Machine-learning estimates, not calculations

Pd substituting for Ge paired with the F interstitial at nearest-neighbour distance in diamond-cubic Ge was studied in surrogate HSE06 (remark: shallow levels aren't counted), where its transition level above valence band (0/-1) equals 0.2 eV. The nearest-neighbour pair of the Sr-on-Hf substitution and Si substituting for O in HfO2 (space group Pca21) was studied in ML-HSE06 (remark: shallow levels aren't counted), where its location of ε(+2/0) above the valence band edge equals 3.2 eV. Within estimated HSE06, S at a C site paired with Te replacing a C atom in 4H-SiC (remark: shallow levels aren't counted) is found to have a CBM-referenced depth of ε(+2/+1) of 0.7 eV. Within ML-estimated HSE06, a complex of the Ca-on-Ga substitution and one K atom in place of a host Ga atom at nearest-neighbour separation in wurtzite GaN is found to have a binding energy (positive if they attract) (between neutral defects) of 0.93 eV. Y on B's site next to a vacancy of N in cubic BN was studied in ML-predicted HSE06 (remark: shallow levels aren't counted), where its transition level above valence band (+3/+2) equals 0.77 eV. A nearest-neighbor pair of Ge substituting for Al and Cl replacing an O atom in α-Al2O3 (space group R-3c) was studied in ML-estimated HSE06, where its binding energy (positive if they attract) (between neutral defects) equals 3.87 eV. Within ML-HSE06, Mg-site Ti with an adjacent Mg vacancy [-2] in MgO (space group Fm-3m) (rock-salt) is found to have a migration enthalpy of 2.45 eV. Within ML-estimated HSE06, Be on the Zn site next to Na replacing a Zn atom in wurtzite ZnO is found to have a binding energy for E_F pinned at the conduction band's bottom of 0.18 eV. Ti at a Ga site beside a Mg atom occupying a Ga site in 3C-GaP was studied in ML-predicted HSE06 (remark: shallow levels aren't counted), where its thermodynamic charge transition level (0/-1) from the valence band equals 1.36 eV. The As_O-Na_Sn pair in litharge-type SnO was studied in surrogate HSE06, where its binding energy of the pair in charge state +1 equals 0.91 eV. Al on Mo's site next to C on S's site in bulk 2H-MoS2 was studied in ML-HSE06 (remark: shallow levels aren't counted), where its transition level above valence band (-1/-2) equals 0.69 eV. The Sc_Hf-Y_Hf pair in Hf0.5Zr0.5O2 in hafnia's polar orthorhombic form, with Hf and Zr in alternate (001) planes was studied in estimated HSE06, where its binding energy of the pair in charge state -2 equals -0.15 eV. Cl on As's site next to interstitial Ni in cubic GaAs was studied in ML-HSE06, where its pair binding energy at total charge 0 equals 0.43 eV. Within ML-estimated HSE06, interstitial Ta carrying total charge +1 in BeO (wurtzite) is found to have an activation energy for migration of 1.85 eV. Within ML-predicted HSE06, a P_O substitution beside B at a Ge site in rutile GeO2 (space group P42/mnm) is found to have a fixed-charge binding energy for B_Ge(-1) + P_O(+3) → B_Ge–P_O(+2) of 3.25 eV. Si occupying one O site next to Y on the Sn sublattice in rutile SnO2 (space group P42/mnm) was studied in estimated HSE06, where its binding energy (positive if they attract) (Si_O(+1) + Y_Sn(-1) → Si_O–Y_Sn(0)) equals 1.02 eV.